Output of a DFT surrogate for known or invented materials (not simulated directly)

We ran ML-r2SCAN on the (001) surface plane of yttrium gold carbide Y6AuC3 in P21/m, #11 and found that its surface energy is 1.0 J/m2.
We ran ML-r2SCAN on Cr3AsSe2(103) surface in Immm, #71 and found that its surface energy is 0.6 J/m2.
When the (101) surface plane of strontium manganese magnesium phosphide SrMnMgP2 in P2/m, #10 is calculated with ML-r2SCAN, the surface energy is 0.7 J/m2.
When Ba3YSb4O12(301) surface in Im-3, #204 is calculated with ML-r2SCAN, the surface energy is 0.4 J/m2.